At the ML-DFT (r2SCAN) level, Na3Sr3GeRuO9 (C2/m, No. 12) shows a predicted electronic band gap of 1.53 eV.
According to ML-DFT (r2SCAN), V2Mn2PaUCa6S12 (C2/m, No. 12) has a predicted electronic band gap of 0.24 eV.